Surrogate-model predictions

compound, method, remark, work of separation [J m-2]
V8N(110) on top of Mo2N(001), surrogate r2SCAN+rVV10, -, 5.16
Ga(100) on top of KF(100), surrogate r2SCAN+rVV10, this method failed a lab check: work of separation, 0.35